We used a machine-learned model to estimate what the named method would give for every value below; these are not calculations or measurements. Some random noise has been added.

Question: For the Sn(100)/C49-type TiSi$_2$(010) junction incorporating Cl at an areal density of 6.6 nm^-2 (remark: not checked against measurements), what is the relaxed adhesion energy (work per area to split the interface, minimized over which surface keeps the impurity) in estimated DFT (r2SCAN)? Answer: about 0.1 J/m^2.
This section concerns the Co(0001)/tetragonal zirconia-type ZrO$_2$(101) stack with F at 2/3 monolayer coverage between the layers (remark: this method failed a lab check: a work of adhesion's change between two substrates), whose relaxed work of adhesion in estimated r²SCAN+rVV10 is 1.2 J/m^2.
Q: What is the estimated r²SCAN+rVV10 relaxed adhesion energy (work per area to split the interface, minimized over which surface keeps the impurity) for the Nb(110)/MgF$_2$(101) stack with 8.5 atoms/nm² of P between the layers (remark: this method failed a lab check: a work of adhesion's change between two substrates)? A: 0.33 J/m^2.
The table lists the estimated r²SCAN+rVV10 work of separation for Ni(001) deposited over P at a dose of 1.1e15 cm^-2 on Mg-ended KMgF$_3$(001) (remark: this method failed a lab check: a work of adhesion's change between two substrates) as 0.4 J/m^2.
Turning to the Pt(111)/IrO$_2$(110) stack with 3/4 ML of B between the layers (remark: this method has passed no lab check, and failed one on pairs that react), the estimated r²SCAN+rVV10 film-substrate work of separation (including relaxation, with the impurity remaining on the surface where it is more stable) amounts to about 4.1 J/m^2.
With exchange and correlation described by estimated DFT (r2SCAN), the relaxed work of separation (impurity left on the energetically preferred surface) for a layer of Co(0001) on a substrate of corundum-type In$_2$O$_3$(01$\bar{1}$2) with H at a dose of 1.2e15 cm^-2 sandwiched between them (remark: not checked against measurements) is 0.9 J/m^2.
We report the estimated r²SCAN+rVV10 relaxed adhesion energy (work per area to split the interface, minimized over which surface keeps the impurity) for the interface between Ru(0001) and LiTaO$_3$(10$\bar{1}$0) containing H at 0.21 monolayer coverage (remark: this method failed a lab check: a work of adhesion's change between two substrates) as 1.23 J/m^2.
Modelling the Ta(110)/HfC(001) interface after the addition of 0.57 ML of N (remark: not checked against measurements) with estimated DFT (r2SCAN), one finds that the relaxed separation energy per unit area is about 1.72 J/m^2.
[estimated r²SCAN+rVV10] The work of separation (relaxed separated slabs minus the joined interface, per unit area, with the impurity on its preferred side) for the Co(0001)/Y$_2$O$_3$(110) interface with an amount of O equivalent to 1/3 ML (remark: this method failed a lab check: a work of adhesion's change between two substrates) is 1.1 J/m^2.
The estimated r²SCAN+rVV10 prediction for the interfacial work of separation of baddeleyite-type ZrO$_2$(111) coated with Ni(111), with 10.1 atoms/nm² of S at the boundary (remark: this method failed a lab check: a work of adhesion's change between two substrates) is 0.4 J/m^2.
The work of adhesion (energy per area to part the interface into relaxed surfaces, leaving the impurity where the energy is lower) that estimated r²SCAN+rVV10 assigns to the Sc(0001)/TaN-ended Ta$_2$N(11$\bar{2}$1) stack with P at 1/4 monolayer coverage between the layers (remark: this method has passed no lab check, and failed one on pairs that react) is 3.47 J/m^2.
When Co(0001) in contact with TiO2-ended SrTiO$_3$(001) across an interface containing 0.53 ML of C (remark: not checked against measurements) is treated with estimated DFT (r2SCAN), the work of separation is 0.76 J/m^2.
Q: What is the estimated r²SCAN+rVV10 work of separation after relaxation for the Ni(111)/AlF$_3$(11$\bar{2}$0) interface with N at a dose of 2.9e14 cm^-2 (remark: this method failed a lab check: a work of adhesion's change between two substrates)? A: 0.4 J/m^2.
